Machine-learning estimates, not calculations

| Compound | Theory | Remark | Work of separation W_sep [J/m^2] |
|---|---|---|---|
| Pm-3m BaZrO3(100) on I-4 ZnIn2Se4(100) | ML-r²SCAN+rVV10 | - | 0.31 |
| Cu3Au-type PaIr₃ (110)/hexagonal NbN (10-10) | ML-r²SCAN+rVV10 | - | 3.49 |
| Fm-3m YH2(110) on R-3c NaNO3(10-11) | ML-r²SCAN+rVV10 | this method failed a lab check: work of separation | 1.24 |
| orthorhombic MoP₂ (111)/trigonal Ti₆O (0001) | ML-r²SCAN+rVV10 | - | 4.42 |
| L12 NbIr₃ (110)/trigonal BaMg₂P₂ (0001) | ML-r²SCAN+rVV10 | this method failed a lab check: work of separation | 3.35 |
| monoclinic NbSe₃ (001)/cubic BaMoO₃ (110) | ML-r²SCAN+rVV10 | - | 0.91 |
| I4/mmm ZrAl3(001) on P6/mmm HfB2(11-20) | ML-r²SCAN+rVV10 | - | 3.42 |
| fcc Co (110)/hexagonal CdS (10-10) | ML-r²SCAN+rVV10 | this method failed a lab check: work of separation | 1.72 |
| hexagonal Hf₅Ge₃ (0001)/orthorhombic Ag₃AsS₄ (010) | ML-r²SCAN+rVV10 | this method failed a lab check: work of separation | 3.72 |
| monoclinic CuAl (001)/B2 ErMg (100) | ML-r²SCAN+rVV10 | - | 3.17 |
| Pbcn V2C(010) on R-3c TeO3(10-11) | ML-r²SCAN+rVV10 | this method failed a lab check: work of separation | 5.77 |
| C15 YRh₂ (110)/orthorhombic ZnSb (100) | ML-r²SCAN+rVV10 | this method failed a lab check: work of separation | 2.62 |
| rhombohedral NiCl₂ (0001)/tetragonal CuInSe₂ (101) | ML-r²SCAN+rVV10 | - | 0.21 |
| hexagonal Ru (10-11)/Ruddlesden-Popper Ca₃Ti₂O₇ (110) | ML-r²SCAN+rVV10 | this method failed a lab check: work of separation | 1.39 |
| Cmcm Zr3AlN(001) on P63/mmc Ru2B3(10-11) | ML-r²SCAN+rVV10 | - | 4.3 |
| trigonal Zr₅Te₆ (10-11)/L12 ThRh₃ (110) | ML-r²SCAN+rVV10 | - | 2.96 |
| Ga (010)/tungsten carbide-structured MoC (10−11) interface | ML-r²SCAN+rVV10 | this method has passed no lab check, and failed one on pairs that react | 2.85 |
| P-62m Pt2Ge(10-11) on I41/amd WB(001) | ML-r²SCAN+rVV10 | - | 3.11 |
| orthorhombic ZrGe₂ (010)/tetragonal BaSrTi₂O₆ (110) [perovskite (100)] | ML-r²SCAN+rVV10 | this method failed a lab check: work of separation | 2.73 |
| monoclinic MgV₂O₆ (10-1)/antifluorite K₂Te (110) | ML-r²SCAN+rVV10 | - | 0.46 |
| cubic LaSe (100)/hexagonal Re (10-11) | ML-r²SCAN+rVV10 | - | 2.16 |
| D8m V₅Si₃ (100)/trirutile Bi₂MgO₆ (100) | ML-r²SCAN+rVV10 | this method failed a lab check: work of separation | 5.7 |
| L21 Co₂FeAl (110)/loellingite FeAs₂ (010) | ML-r²SCAN+rVV10 | this method failed a lab check: work of separation | 2.4 |
| hexagonal Pt₂B (10-10)/orthorhombic Pd₃Te₂ (021) | ML-r²SCAN+rVV10 | - | 2.26 |